{"compound": "P63/mmc Ti(10-10) on an I-42d CuInS2(101) substrate", "method": "ML-r2SCAN+rVV10", "closest atomic contact across the interface [angstrom]": 2.32}
{"compound": "F-43m CdSe(110) on Fm-3m TiN(100)", "method": "ML-r2SCAN+rVV10", "closest atomic contact across the interface [angstrom]": 2.67}
{"compound": "R-3m Bi(0001) on a Pm-3m LaAlO3(110) substrate", "method": "ML-r2SCAN+rVV10", "closest atomic contact across the interface [angstrom]": 3.00}
{"compound": "P6/mmm NbB2(0001) on a P6/mmm FeSn(10-10) substrate, lattice match 2", "method": "ML-r2SCAN+rVV10", "closest atomic contact across the interface [angstrom]": 2.59}
{"compound": "Fm-3m RbF(100) on a F-43m SiGe(110) substrate", "method": "ML-r2SCAN+rVV10", "closest atomic contact across the interface [angstrom]": 2.72}
{"compound": "P42/nmc ZrO2(001) on an I-42d AgGaS2(101) substrate", "method": "ML-r2SCAN+rVV10", "closest atomic contact across the interface [angstrom]": 1.90}
{"compound": "I41/amd Mo2N(100) on an I4/mmm Sr4As2O(101) substrate", "method": "ML-r2SCAN+rVV10", "closest atomic contact across the interface [angstrom]": 2.45}
{"compound": "Cmcm Sr2Ta2O7(010) on a R-3m Sb(0001) substrate", "method": "ML-r2SCAN+rVV10", "closest atomic contact across the interface [angstrom]": 3.13}
{"compound": "Pca21 ZrO2(110) on a F-43m AlAs(110) substrate", "method": "ML-r2SCAN+rVV10", "closest atomic contact across the interface [angstrom]": 1.77}
{"compound": "Fm-3m Pb(100) on a R-3 ZnTiO3(10-14) substrate", "method": "ML-r2SCAN+rVV10", "closest atomic contact across the interface [angstrom]": 2.58}
{"compound": "Fm-3m Au(111) on a R-3 ScCl3(0001) substrate", "method": "ML-r2SCAN+rVV10", "closest atomic contact across the interface [angstrom]": 3.28}
{"compound": "P4/mmm TiAlN2(001) [rock salt (100)] on Cmcm Ta3N5(001)", "method": "ML-r2SCAN+rVV10", "closest atomic contact across the interface [angstrom]": 1.94}
{"compound": "F-43m AlSb(110) on a P-4m2 HgCdTe2(100) [zincblende (110)] substrate, lattice match 2", "method": "ML-r2SCAN+rVV10", "closest atomic contact across the interface [angstrom]": 2.61}
{"compound": "F-43m ZnTe(110) on Ima2 Sr2In2O5(100)", "method": "ML-r2SCAN+rVV10", "closest atomic contact across the interface [angstrom]": 1.84}
{"compound": "Pm-3m YAg(111) on Fm-3m SnTe(110)", "method": "ML-r2SCAN+rVV10", "closest atomic contact across the interface [angstrom]": 2.87}
{"compound": "Pnma ZrGe(001) on a Pnma SrZnO2(001) substrate, lattice match 3", "method": "ML-r2SCAN+rVV10", "closest atomic contact across the interface [angstrom]": 1.99}
{"compound": "P63/mmc Co(0001) on a P212121 As2O5(100) substrate", "method": "ML-r2SCAN+rVV10", "closest atomic contact across the interface [angstrom]": 1.90}
{"compound": "Fm-3m CaO(100) on a Fd-3m Si(100) substrate, lattice match 2", "method": "ML-r2SCAN+rVV10", "closest atomic contact across the interface [angstrom]": 1.73}
{"compound": "Fm-3m ZrN(100) on P4/nmm CaHCl(001)", "method": "ML-r2SCAN+rVV10", "closest atomic contact across the interface [angstrom]": 2.95}
{"compound": "Pnma Sb2Se3(100) on R-3m PtTe(0001)", "method": "ML-r2SCAN+rVV10", "closest atomic contact across the interface [angstrom]": 3.48}
{"compound": "C2/c SrGeO3(10-1) on a Pnnm RuAs2(001) substrate", "method": "ML-r2SCAN+rVV10", "closest atomic contact across the interface [angstrom]": 1.92}
{"compound": "P21/c TaON(100) on a P63mc CdSe(10-10) substrate", "method": "ML-r2SCAN+rVV10", "closest atomic contact across the interface [angstrom]": 2.28}
{"compound": "Fm-3m NiSi2(111) on Fd-3m Lu2Ti2O7(110)", "method": "ML-r2SCAN+rVV10", "closest atomic contact across the interface [angstrom]": 1.69}
{"compound": "Pnma BaCl2(100) on a P-3m1 Ho2O2Se(0001) substrate", "method": "ML-r2SCAN+rVV10", "closest atomic contact across the interface [angstrom]": 2.65}